Estimates, from a fitted model

Columns: ML-estimated thermal conductivity [W/mK]; ML-estimated formation enthalpy [eV/atom]; ML-estimated Debye temperature [K]; ML-estimated average volume per atom [Å³]; ML-estimated modulus of compression [GPa]
Sc₂Ge₂O₇: 7.2, -2.87, 564, 12.1, 159
Mg₇SnP₆: 2.5, -0.70, 425, 21, 57
HfAlSi (#62): 20, -0.60, 414, 16.7, 127
Lu₆FeGa₂: 2.0, -0.40, 222, 24, 68
Sb₃Ru: 4.7, -0.23, 269, 24, 103
La₁.₉₉Ce₀.₀₁Sb: 4.5, -1.02, 210, 32, 55
GdMn: 7.0, -0.09, 235, 23, 50.1
BeNi₂GeSe₄ (#121): 2.8, -0.45, 269, 19.1, 72
Ca(NaO)₂: 9, -2.23, 554, 13.9, 72
K₂BaSnS₄: 1.1, -1.45, 206, 29, 23.7
Li9BiP4O16: 1.6, -2.47, 494, 11.0, 59
LaPSe₂O (#129): 1.9, -1.84, 221, 23, 47.4
I3N: 1.1, 0.35, 102, 37, 8.4
ScNiP: 6.8, -1.26, 532, 14.0, 152
Sn0.75Ge0.25O: 3.2, -1.49, 316, 17.2, 39.6
LuBiTe₂O: 1.0, -1.44, 169, 26, 53
CaGeN₂ (#33): 12, -0.84, 514, 13.4, 128
K₂ZnTe₁.₉₈S₀.₀₂: 1.0, -1.01, 161, 35, 19.0
Sr₃Mg₄Ag₄Sb₆: 1.5, -0.63, 234, 27, 44.3
OsS₁.₉₆Se₀.₀₄: 18, -0.51, 443, 14.9, 217
Sc₁.₃₄Yb₀.₆₆Si₂O₇: 5.1, -3.52, 591, 11.9, 161
Dy₀.₂Ho₂.₈Al₅O₁₂: 7.4, -3.67, 630, 10.8, 189
Mo₀.₄W₀.₆Se₂: 24, -0.70, 241, 20, 47.5
Na₃AlAs₂: 1.7, -0.63, 266, 24, 29.3
Na₂.₉₇K₀.₀₃Sb: 1.7, -0.52, 255, 30, 21.4
YCo: 14, -0.17, 292, 20, 78
BaGeAl₂Te₆: 0.60, -0.76, 174, 34, 24.4
Ho₂MgBe₂P₄: 3.2, -1.04, 407, 18.0, 80
ordered AlP₀.₅Sb₀.₅: 17, -0.49, 368, 24, 73
NaYZr2O6: 2.5, -3.54, 553, 12.9, 145
MnSbS: 2.7, -0.56, 269, 21, 44.7
Li(RuP₃)₄: 9, -0.56, 581, 14.9, 164